| Formula | Space group | Theory | L* value |
|---|---|---|---|
| V<sub>2</sub>La<sub>2</sub>TeSe | P4mm, No. 99 | ML-r2SCAN+rVV10 | 70.1 |